Estimated by a model fitted to DFT

1. α-Al2O3 in R-3c, extra O atom between lattice sites as a nearest neighbour of As on the O sublattice: estimated HSE06 (remark: shallow levels aren't counted) transition level above valence band (+5/+4) 0.4 eV
2. HfO2 in Pca21, F substituting for O next to an extra, interstitial C atom: ML-estimated HSE06 binding energy (positive if they attract) (between neutral defects) 2.33 eV